# A fitted model's guesses for known or invented materials (not first-principles results)

Calculations on amorphous Hf0.7Ga0.3O1.85 on monolayer WS2 with ML-r2SCAN with hybrid band edges (remark: a learned potential made the glass; this method failed a lab check) yield a conduction-band offset ΔE_c (barrier for electrons) of 1.49 eV.